Surrogate-model predictions

Q: What does surrogate r2SCAN+rVV10 give for a tetragonal WSi2(101)/tetragonal Hf3Te2(001) stack?
A: The work of separation per unit area is 0.5 J/m².

Q: What does surrogate r2SCAN+rVV10 give for Cmcm ZrSi2(001) on P63/mmc Os(0001)?
A: The work of separation per unit area is 4.1 J/m².

Q: What does surrogate r2SCAN+rVV10 give for a tetragonal Ta2Si(101)/hexagonal WC(11-20) stack?
A: The work of separation per unit area is 4.6 J/m².

Q: What does surrogate r2SCAN+rVV10 give for a tetragonal Co2B(211)/body-centered cubic V(110) stack?
A: The work of separation per unit area is 5.8 J/m².

Q: What does surrogate r2SCAN+rVV10 give for an orthorhombic Mo2C(111)/monoclinic NbSb2(001) stack?
A: The work of separation per unit area is 3.7 J/m².

Task: estimate the surrogate r2SCAN+rVV10 result for a cubic YbHg(100)/hexagonal MgTe(11-20) stack (remark: this method failed a lab check: work of separation).
Answer: work of separation per unit area 1 J/m²

Q: What does surrogate r2SCAN+rVV10 give for Fd-3m Co3O4(100) on I-42d CaGeN2(001)?
A: The work of separation per unit area is 3.3 J/m².

Q: What does surrogate r2SCAN+rVV10 give for a tetragonal TlInSe2(211)/cubic InP(100) stack?
A: The work of separation per unit area is 0.8 J/m².

Task: estimate the surrogate r2SCAN+rVV10 result for a face-centered cubic Pd(111)/cubic GaP(110) stack (remark: this method failed a lab check: work of separation).
Answer: work of separation per unit area 2.6 J/m²

Task: estimate the surrogate r2SCAN+rVV10 result for a hexagonal InGaO3(11-20)/chalcopyrite MgGeP2(001) stack.
Answer: work of separation per unit area 1.8 J/m²

Task: estimate the surrogate r2SCAN+rVV10 result for a tetragonal Ti4O5(100)/tetragonal SnF4(001) stack (remark: this method failed a lab check: work of separation).
Answer: work of separation per unit area 2.9 J/m²

Task: estimate the surrogate r2SCAN+rVV10 result for an orthorhombic CaH2(011)/matlockite-type CaHBr(001) stack.
Answer: work of separation per unit area 0.3 J/m²